All results below come from a machine-learned surrogate that estimates what the named method would give; none is a calculation or measurement. Some random noise has been added.

If ML-predicted HSE06 is used for interstitial Cr next to interstitial Zr in diamond cubic Si (Fd-3m), the resulting binding energy Eb for neutral pair from neutral constituents (> 0 is attractive) is 1.0 eV.
Note that the ML-predicted HSE06 pair binding energy for neutral pair from neutral constituents (positive = bound) for the (Zn_i + Zn_i) complex in diamond cubic silicon is 1.13 eV.
In the ML-predicted HSE06 description of a Ge vacancy complexed with a Ni substitutional on Ge in quartz-type GeO2, the association energy for neutral pair from neutral constituents (isolated defects minus complex) is about 2.4 eV.
In the ML-predicted r²SCAN description of a film of Ru(0001) on B-ended ScB2(11-21) with 0.15 ML of boron at the interface (remark: not checked against measurements), the relaxed work of separation (cost per unit area of detaching the film, with the impurity on the more favourable face) is 4.6 J/m².
In the ML-predicted r²SCAN description of interstitial tantalum at the Ta2B (relaxed from COD 1511330)/Si(110) interface (remark: an idealized interface), the energy of segregation (dopant at the optimal interface site minus dopant in the semiconductor) is -2.9 eV.
